Estimates, from a fitted model

Columns: ML-estimated Youngs modulus [gigapascals]; ML-estimated highest zone-center phonon frequency [cm⁻¹]
Zr0.6Hf0.4O2: 255, 780
Ge5Nb6O25: 169, 950
Fe11H12OPt: 143, 1300
B4BrFe2: 208, 920
C7Li3Nb3Ti7: 266, 710
Nb7Ni6: 237, 330
B0.015Pd0.8Pt0.2C1.017: 138, 1200
CuOSbSe: 79, 430